Machine-learning estimates, not calculations

Within estimated hybrid DFT (HSE06), interstitial copper complexed with a scandium-on-silicon substitution in alpha-quartz silicon(IV) oxide (space group P3₂21) (remark: shallow levels aren't counted) is found to have a donor ionization energy (+/0) of 5.3 eV.

Within ML-estimated hybrid DFT (HSE06), interstitial chlorine complexed with an yttrium-on-germanium substitution in argutite (germanium(IV) oxide) (remark: shallow levels aren't counted) is found to have a (2+/+) charge transition level below the CBM of 3.44 eV.